A fitted model's guesses for real and hypothetical materials:

[ML-r²SCAN] Sr7Y2MgIr2Au4 [P21/m, no. 11]: plasma frequency = 2.0 eV
[ML-r²SCAN] Sr2BaCu4O8 [Cmmm, no. 65]: plasma frequency = 2.6 eV
[ML-r²SCAN] ScHfFeCo [P4mm, no. 99]: plasma frequency = 3.4 eV
[ML-r²SCAN] BaSc5Pd6 [Cmmm, no. 65]: plasma frequency = 4.6 eV
[ML-r²SCAN] Ni2CrInSi [P4/mmm, no. 123]: plasma frequency = 3.1 eV
[ML-r²SCAN] Ti5V6P5Rh4 [Pmma]: plasma frequency = 2.0 eV
[ML-r²SCAN] Ni3MoTe4 [P-43m]: plasma frequency = 2.0 eV
[ML-r²SCAN] Y3Mg7C2 [P-3m1, no. 164]: plasma energy in r2SCAN = 3.5 eV